Approximate values: calculated results with some random noise added.

For the PbI₂/WSi₂N₄ vdW heterojunction (remark: this method failed a lab check: barrier for holes), we find the approximate r²SCAN+rVV10 with HSE06 band edges valence band offset E_v(WSi₂N₄) − E_v(PbI₂) to be 1.05 eV.
The table lists the approximate r²SCAN+rVV10 with HSE06 band edges valence band offset E_v(WS₂) − E_v(WSTe) for the WSTe/WS₂ vdW heterojunction (remark: this method failed a lab check: barrier for holes) as about -1.09 eV.
With approximate r²SCAN+rVV10 with HSE06 band edges, the valence band offset E_v(GaS) − E_v(PtTe₂) for the PtTe₂/GaS vdW heterojunction (remark: this method failed a lab check: barrier for holes) is -2.2 eV.
What does approximate r²SCAN+rVV10 with HSE06 band edges give for the valence band offset E_v(WTeSe) − E_v(PtTeSe) of the PtTeSe/WTeSe vdW heterojunction (remark: this method failed a lab check: barrier for holes)? about -0.4 eV.
According to approximate r²SCAN+rVV10 with HSE06 band edges, the valence band offset E_v(MoSTe) − E_v(PtSSe) for the PtSSe/MoSTe vdW heterojunction (remark: this method failed a lab check: barrier for holes) equals about 1.1 eV.
For a system consisting of PbBi2Te4 on MoTe2 (remark: unreliable, as it has next to no gap; this method failed a lab check: barrier for holes), the approximate r²SCAN+rVV10 with HSE06 band edges valence band offset E_v(MoTe₂) − E_v(PbBi₂Te₄) is about 0.5 eV.
The valence band offset E_v(MoSi₂N₄) − E_v(WS₂) for the WS₂/MoSi₂N₄ vdW heterojunction (remark: this method failed a lab check: barrier for holes), according to approximate r²SCAN+rVV10 with HSE06 band edges, is 0.18 eV.
For the valence band offset E_v(MoO₃) − E_v(InSe) of the InSe/MoO₃ vdW heterojunction (remark: unreliable, as it has next to no gap; this method failed a lab check: barrier for holes), approximate r²SCAN+rVV10 with HSE06 band edges yields about -2.52 eV.
Based on approximate r²SCAN+rVV10 with HSE06 band edges, the valence band offset E_v(ZrS₂) − E_v(Mo₀.₂₅W₀.₇₅Se₂) for the Mo₀.₂₅W₀.₇₅Se₂/ZrS₂ vdW heterojunction (remark: this method failed a lab check: barrier for holes) is estimated at about -2.35 eV.
The approximate r²SCAN+rVV10 with HSE06 band edges value of the valence band offset E_v(phosphorene) − E_v(SnO) for SnO on phosphorene (remark: this method failed a lab check: barrier for holes) is about 1.10 eV.
The approximate r²SCAN+rVV10 with HSE06 band edges data give the valence band offset E_v(MoSSe) − E_v(HfS₂) for the HfS₂/MoSSe vdW heterojunction (remark: this method failed a lab check: barrier for holes) as 1.37 eV.
